crystal	space group	theory	remark	result
La(001) on KBr(110) (rock salt structure)	-	ML-r2SCAN+rVV10 with HSE06 band edges	-	Schottky barrier height for electrons 0.89 eV
In₄SnSe₄	#82	ML-r2SCAN and r2SCAN+rVV10	-	ε∞ 9.4
CaZnZr₂N₄	#63	ML-r²SCAN	without LO-TO splitting	highest Γ-point phonon frequency 760 cm-1
NiSeO₄ (nickel selenate)	#63	ML-r2SCAN+U and HSE06	-	εs 6.8